Compound; Symmetry; Method; Shear modulus [GPa]
tetragonal CuAl4Sb3Te2; I-4m2; ML-r²SCAN; 28.5
orthorhombic La2Mg3Sc3; Cmcm; ML-r2SCAN+rVV10; 20.8